Machine-learning estimates (not first-principles results)

According to ML-r²SCAN, AgNaHgHfS4 (I-4) has a cohesive energy of 3.79 eV/atom.
At the ML-r²SCAN level, LaY2MgCo intermetallic (Pmm2) shows a cohesive energy of 3.72 eV/atom.
According to ML-r²SCAN, Ca2AuSi3 (Fddd) has a cohesive energy of 4.28 eV/atom.
According to ML-r²SCAN+rVV10, the silver mercury indium sulfide AgHg2InS4 (I-4) has a cohesive energy of 2.81 eV/atom.
At the ML-r²SCAN level, the yttrium tantalum germanide Y2Ta3Ge4 (P2_1/c) shows a cohesive energy of 6.01 eV/atom.
At the ML-r²SCAN level, Ni9Ge2Sb (P4/mmm) shows a cohesive energy of 4.53 eV/atom.
At the ML-r²SCAN level, LaHfZr2NbSn2 (Pm) shows a cohesive energy of 5.35 eV/atom.
At the ML-r²SCAN level, the cobalt tin antimonide CoSnSb (P6_3mc) shows a cohesive energy of 3.42 eV/atom.
According to ML-r²SCAN, HoLu3Hf4P8Pt8 (C2/m) has a cohesive energy of 6.05 eV/atom.
At the ML-r²SCAN level, La3HfAl3GaN8 (Ibam) shows a cohesive energy of 5.83 eV/atom.
At the ML-r²SCAN level, the calcium ruthenium fluoride CaRuF6 (R-3m) shows a cohesive energy of 4.50 eV/atom.
At the ML-r²SCAN+rVV10 level, BaSrAsH (P2_1/c) shows a cohesive energy of 3.53 eV/atom.
At the ML-r²SCAN level, YRh2Zn (I4/mmm) shows a cohesive energy of 4.74 eV/atom.
According to ML-r²SCAN, the scandium bismuth hafnium oxide Sc6Bi17HfO36 (P1) has a cohesive energy of 4.87 eV/atom.
According to ML-r²SCAN+rVV10, Ge12H18Cl3NO2Si2Ti (P-1) has a cohesive energy of 3.47 eV/atom.
According to ML-r²SCAN, ZnHg3Se4 (P-43m) has a cohesive energy of 2.02 eV/atom.